Values estimated by a neural network for real and hypothetical materials

Zn2Sn2TePd2 (R3m) by ML-r2SCAN meta-GGA => mean ε2 over 800–2500 nm (interband only, no Drude term) 30.3
CoSi2(111) (Fm-3m)/InGaP2(100) (P-4m2) [zincblende (110)] interface by ML-r2SCAN+rVV10 => shortest interfacial contact distance 2.25 angstrom
MnFe2(SO3)4 (Pnn2) by ML-r2SCAN+U => universal elastic anisotropy index 0.76
CdCoBr4 (cadmium cobalt bromide) (C2221) by ML-r2SCAN+U+rVV10 => elastic stiffness constant C12 11 GPa